Estimated by a model fitted to DFT

estimated r2SCAN+rVV10 run on C2/m Pt3Si(11-1) on Fm-3m HgF2(110) (remark: this method failed a lab check: work of separation) finished: work of separation = 2.07 J/m²
estimated r2SCAN+rVV10 run on ScPt3(100) on top of SrP(10-10) (remark: this method failed a lab check: work of separation) finished: work of separation = 2.59 J/m²